## Li2CdGeTe4 (I-4), interstitial Ni
an ML model of the study of a defect (r2SCAN+rVV10, against HSE06's band edges) results
remark: further charges may be stable
defect's formation energy in mid-gap, under the growth that favours it: 1.5 eV

## interface of In0.125Ga0.875As0.125Sb0.875 with In0.1875Al0.8125As0.5Sb0.5 on GaAs(001)
ML-HSE06+SOC results
remark: this method failed a lab check
electron barrier from the first layer into the second: -0.1 eV

## monoclinic AuBa3Ni (No. 12), Au and Ba on each other's sites, charge: 0
ML-DFT (r2SCAN) results
energy to exchange two nearby atoms: 2.0 eV

## rhombohedral Cr6Eu3Ga6MgPd3 (No. 146)
ML-DFT (r2SCAN) results
bulk modulus: 77 GPa

## B22P3Se4 (P-3m1), B on P's site
ML-r2SCAN+rVV10 with HSE06 band edges results
remark: further charges may be stable
transition level above valence band (+1/0): 0.5 eV

## Fm-3m CeO2(111) on C2/m As2Te3(100)
ML-r2SCAN+rVV10 with HSE06 band edges results
valence offset (film less substrate): -2.2 eV

## Al(Ru) alloy at 400 K
ML-DFT (r2SCAN) results
free energy of segregation to grain boundaries: -0.5 eV

## amorphous Zr74Al26 oxide
ML-r2SCAN+rVV10 results
remark: a learned potential made the glass
Young's modulus: 144 GPa

## Ta4AlC3 (0001)/AlAs (110) junction
ML-r2SCAN+rVV10 results
remark: this method failed a lab check
work of separation: 2.6 J/m²

## monoclinic Fe2Ge2La2N (10-1) (No. 12)
ML-DFT (r2SCAN) results
work function: 3.2 eV

## orthorhombic Cu3FeNi9Rh3 (No. 63)
ML-DFT (r2SCAN) results
estimated band gap: 0.0 eV

## SrTaF7 (P21/m), F vacancy
ML-r2SCAN with HSE06 band edges results
remark: further charges may be stable
transition level above valence band (+1/0): 6.4 eV

## tetragonal CsCuNpS3 (No. 87), neutral V_S, S-rich conditions
ML-DFT (r2SCAN) results
formation energy: 3.5 eV

## interface of In0.375Al0.625P with Hg0.25Cd0.75S0.4375Se0.5625 on InP(001)
ML-HSE06+SOC results
remark: this method failed a lab check
electron barrier from the first layer into the second: -0.9 eV

## Tm2Co2Hg (P4/mbm), (201) surface
an ML model of the study of adsorption in HSE06 (starting from r2SCAN's structures) results
adsorption energy of N by HSE06: -1.4 eV

## orthorhombic Ca2Cu5Ga5 (No. 47)
ML-DFT (r2SCAN) results
plasma frequency: 5.6 eV